# Learned estimates of DFT results for materials that may not exist

At the ML-r²SCAN level, triclinic RuP3O9(010) (space group No. 2) (from the bulk band edges) shows a VBM depth below vacuum of 7.58 eV. At the ML-HSE level, the (010) facet of triclinic SnCoS(TaS4) (space group No. 2) (from the bulk band edges) shows a VBM depth below vacuum of 5.81 eV. At the ML-r²SCAN level, the (111) facet of tetragonal lanthanum fluoroselenide (LaSeF) (space group No. 129) (from the bulk band edges) shows a VBM depth below vacuum of 4.82 eV. At the ML-HSE level, orthorhombic LaTiTaN4(100) (space group No. 61) (from the bulk band edges) shows a VBM depth below vacuum of 4.59 eV. According to ML-HSE, cubic Lu3Co5O12(110) (space group No. 230) (from the bulk band edges) has a VBM depth below vacuum of 7.13 eV. At the ML-r2SCAN+rVV10 level, the (010) facet of orthorhombic hafnium triselenide (HfSe3) (space group No. 63) (from the bulk band edges) shows a VBM depth below vacuum of 5.44 eV. According to ML-HSE, the (10-14) surface of MnF3 (space group R-3c) (from the bulk band edges) has a VBM depth below vacuum of 9.39 eV. According to ML-HSE, the (111) facet of monoclinic bismuth nickel manganese oxide (Bi2NiMnO6) (space group No. 14) (from the bulk band edges) has a VBM depth below vacuum of 6.22 eV. According to ML-r2SCAN+rVV10, the (010) surface of C6H5K2NaO7 (space group P-1) (from the bulk band edges) has a VBM depth below vacuum of 5.30 eV. According to ML-HSE, monoclinic Sr2CoO3Cl(001) (space group No. 11) (from the bulk band edges) has a VBM depth below vacuum of 6.30 eV. According to ML-r²SCAN, tetragonal As2O(SO4)2(001) (space group No. 92) (from the bulk band edges) has a VBM depth below vacuum of 7.91 eV. At the ML-r²SCAN level, orthorhombic CdAgF3(010) (space group No. 62) (from the bulk band edges) shows a VBM depth below vacuum of 6.44 eV.